{"compound": "β-Al0.25In0.5Ga1.25O3/β-Al1.5In0.25Ga0.25O3 on β-AlGaO3(001)", "method": "an ML model of a dielectric-dependent hybrid with spin–orbit coupling", "remark": "this method failed a lab check", "electron barrier from the first layer into the second [eV]": 1.18}